ML-r2SCAN+U predicts that Sr2LaMoO6 in P-1 has an energy separation to the next valence band of the same spin of 1.374 eV.